Calculated results with some random noise added

Task: estimate the approximate HSE06 result for Sn on Zn's site next to a vacancy of Zn in wurtzite ZnO (space group P63mc).
Answer: binding energy (positive if they attract) (Sn_Zn(+2) + v_Zn(-2) → Sn_Zn–v_Zn(0)) 2.04 eV

Task: estimate the approximate HSE06 result for the H–In complex (H_i–In_Zn) in ZnSe (zinc selenide).
Answer: binding energy (positive if they attract) (between neutral defects) 2.51 eV

Task: estimate the approximate HSE06 result for the vacancy–Te complex (Vac_Ga–Te_P) in GaP (gallium phosphide) (remark: v_Ga can rearrange into a lower defect).
Answer: binding energy (positive if they attract) (Te_P(+1) + v_Ga(0) → Te_P–v_Ga(+1)) 0.87 eV

Task: estimate the approximate HSE06 result for the Ge–Al complex (Ge_Si–Al_Si) in beta-silicon nitride.
Answer: binding energy (positive if they attract) (between neutral defects) 0.3 eV

Q: What does approximate HSE06 give for Al on Zr's site next to Ca on Zr's site in monoclinic ZrO2 (space group P21/c) (remark: the host may rearrange around Al_Zr–Ca_Zr(+1); a lower state of Al_Zr–Ca_Zr(+1) may be missing; the host may rearrange around Al_Zr(+1); the host may rearrange around Ca_Zr(0))?
A: The binding energy (positive if they attract) (Fermi level at the host's own trapped hole's level) is 1.48 eV.

Task: estimate the approximate HSE06 result for the vacancy–vacancy complex (Vac_Mg–Vac_Mg) in MgO (magnesium oxide) (remark: the host may rearrange around v_Mg–v_Mg(+1); a lower state of v_Mg–v_Mg(+1) may be missing).
Answer: binding energy (positive if they attract) (v_Mg(0) + v_Mg(+1) → v_Mg–v_Mg(+1)) 1.44 eV

Q: What does approximate HSE06 give for Ge on Ga's site next to In on Ga's site in beta-Ga2O3 (space group C2/m)?
A: The binding energy (positive if they attract) (Ge_Ga(+1) + In_Ga(0) → Ge_Ga–In_Ga(+1)) is 0.06 eV.

Q: What does approximate HSE06 give for the O–Sn complex (O_i–Sn_In) in InGaZnO4 (IGZO) (space group P2/m, No. 10) (an ordered alloy)?
A: The binding energy (positive if they attract) (Sn_In(+1) + O_i(+1) → Sn_In–O_i(+2)) is -0.33 eV.

Q: What does approximate HSE06 give for the Sb–Sb complex (Sb_Ge–Sb_Ge) in Ge (germanium)?
A: The binding energy (positive if they attract) (Sb_Ge(+1) + Sb_Ge(+1) → Sb_Ge–Sb_Ge(+2)) is -0.52 eV.

Q: What does approximate HSE06 give for the B–Al complex (B_Si–Al_Si) in hafnon (hafnium silicate) (remark: Al_Si–B_Si can rearrange into a lower defect)?
A: The binding energy (positive if they attract) (Al_Si(-1) + B_Si(+1) → Al_Si–B_Si(0)) is 0.91 eV.

Q: What does approximate HSE06 give for the vacancy–P complex (Vac_W–P_Se) in 2H-tungsten diselenide (space group P63/mmc, No. 194) (remark: P_Se–v_W(+1) can rearrange into a lower defect; P_Se–v_W can rearrange into a lower defect)?
A: The binding energy (positive if they attract) (Fermi level at the valence band's top) is 1 eV.

Task: estimate the approximate HSE06 result for the vacancy–Ge complex (Vac_La–Ge_La) in hexagonal lanthanum oxide (remark: some electrons of Ge_La–v_La(-6) may be the host's own; Ge_La–v_La(-6) may not be converged; Ge_La–v_La can rearrange into a lower defect; the host may rearrange around Ge_La–v_La(-6)).
Answer: binding energy (positive if they attract) (Fermi level at the conduction band's bottom) -0.81 eV